Properties predicted by machine learning:

* monolayer α-In2Se3 (tetrahedral In down) on Mo(110): ML-r²SCAN+rVV10 ideal work of separation (unrelaxed) 5.17 J m-2
* monolayer phosphorene on Ru(10-11): ML-r²SCAN+rVV10 ideal work of separation (unrelaxed) 4.95 J m-2
* TaSe2/1L-phosphorene contact: ML-r²SCAN+rVV10 ideal work of separation (unrelaxed) 0.30 J m-2
* Os(10-10)/1L-SnO contact: ML-r²SCAN+rVV10 ideal work of separation (unrelaxed) 2.38 J m-2
* MoSi2(110)/1L-Sb2Te3 contact: ML-r²SCAN+rVV10 ideal work of separation (unrelaxed) 1.23 J m-2
* RhTe2/1L-SnS contact: ML-r²SCAN+rVV10 ideal work of separation (unrelaxed) 0.40 J m-2
* Ru(0001)/1L-WSSe (S side down) contact: ML-r²SCAN+rVV10 ideal work of separation (unrelaxed) 1.46 J m-2
* TiSe2/1L-MoSe2 contact: ML-r²SCAN+rVV10 ideal work of separation (unrelaxed) 0.28 J m-2
* NbC(100)/1L-ZrS2 contact: ML-r²SCAN+rVV10 ideal work of separation (unrelaxed) 1.06 J m-2
* monolayer PtTe2 on HfN(100): ML-r²SCAN+rVV10 ideal work of separation (unrelaxed) 1.59 J m-2
* monolayer WSe2 on Au(100): ML-r²SCAN+rVV10 ideal work of separation (unrelaxed) 0.70 J m-2
* monolayer PbI2 on Td-WTe2: ML-r²SCAN+rVV10 ideal work of separation (unrelaxed) 0.19 J m-2